Machine-learning estimates, not calculations

{"formula": "Pm-3m PdCu3(111) on Fm-3m HfB12(111)", "xc": "ML-predicted r2SCAN+rVV10", "W_sep [J m⁻²]": 4.18}
{"formula": "film of hexagonal Ti3Se4(11-20) on tetragonal ZrH2(101)", "xc": "ML-predicted r2SCAN+rVV10", "W_sep [J m⁻²]": 1.05}